Formula	Space group	Functional	Estimated bandgap [eV]
silver iodate	R3m, no. 160	ML-DFT (r2SCAN)	2.37